Q: What does ML-r2SCAN+rVV10 give for the (10$\bar{1}$2) surface plane of trigonal barium radium oxide (Ba$_{2}$RaO$_{3}$) (P$\bar{3}$m1, #164)?
A: The valence band maximum below the vacuum level is 3.25 eV.

Task: estimate the ML-r2SCAN meta-GGA result for the (111) surface of Ba2MgWO6 (Fm-3m) (from the bulk band edges).
Answer: valence band maximum below the vacuum level 4.16 eV

Task: estimate the ML-r2SCAN meta-GGA result for Li4As4O8N4H4·4H2O (P-1).
Answer: formation enthalpy -1.14 eV atom⁻¹

Task: estimate the ML-HSE06 hybrid DFT result for Zr$_{\mathrm{In}}$ in orthorhombic bismuth indium sulfide (Bi$_{3}$InS$_{6}$) (Cmc2$_{1}$, #36) (remark: further charges may be stable).
Answer: (+/0) CTL above the VBM 1.98 eV

Q: What does ML-r2SCAN+rVV10 with HSE06 band edges give for P6$_{3}$/mmc AlTi$_{4}$N$_{3}$ (0001) deposited on P6$_{3}$mc ZnO (11$\bar{2}$0) (remark: this method failed a lab check)?
A: The Schottky barrier to the conduction band is -0.17 eV.

Task: estimate the ML-r2SCAN meta-GGA result for glassy Te$_{0.78}$Se$_{0.16}$Ge$_{0.06}$ (remark: a learned potential made the glass).
Answer: static dielectric constant 31.2

Q: What does an ML model of a dielectric-dependent hybrid + spin-orbit coupling give for the junction between BiScO$_{3}$ and BaSnO$_{3}$, pseudomorphic on PbSnO$_{3}$(001) (remark: this method failed a lab check)?
A: The hole barrier from BiScO$_{3}$ into BaSnO$_{3}$ is 1.26 eV.

Q: What does ML-r2SCAN meta-GGA give for the (20$\bar{1}$) surface plane of monoclinic copper manganese gallium sulfide (CuMnGaS$_{3}$) (Cm, #8) (from the bulk band edges)?
A: The valence band maximum below the vacuum level is 5.37 eV.